Machine-learning estimates, not calculations

Task: estimate the ML-estimated HSE06 result for the nearest-neighbour configuration of substitutional Hf on the Mg site and Zn on the Mg sublattice in rock-salt MgO (remark: shallow levels aren't counted).
Answer: 0/-1 level, VBM-referenced 6.23 eV

Task: estimate the surrogate HSE06 result for migration of the vanadium interstitial in zircon-type HfSiO4 (+5 charge state).
Answer: migration barrier 1.07 eV

Q: What does surrogate HSE06 give for a single Fe interstitial next to the Cu interstitial in α-Al2O3 (remark: shallow levels aren't counted)?
A: The +1/-1 ionization level above the VBM is 7.06 eV.

Q: What does estimated HSE06 give for Re at a site normally held by Zn paired with substitutional As on the Zn site at nearest-neighbour distance in wurtzite ZnO (space group P63mc)?
A: The binding energy (positive if they attract) (Fermi level at the conduction band's bottom) is -0.1 eV.

Task: estimate the surrogate HSE06 result for interstitial Te atoms with charge +2 in rutile SnO2.
Answer: long-range migration barrier 1.09 eV

Q: What does surrogate HSE06 give for a Cl_C substitution next to oxygen at a carbon site in beta-SiC?
A: The complex binding energy for total charge +5 is -2.24 eV.

Q: What does ML-predicted HSE06 give for a nearest-neighbor pair of interstitial cobalt and a K_Al substitution in wurtzite AlN (space group P63mc)?
A: The energy lowering upon pairing, K_Al(-1) + Co_i(+1) → K_Al–Co_i(0) is 2.54 eV.

Task: estimate the ML-HSE06 result for the Na interstitial immediately neighbouring an empty Ga lattice site in zinc-blende GaP.
Answer: neutral binding energy 2.57 eV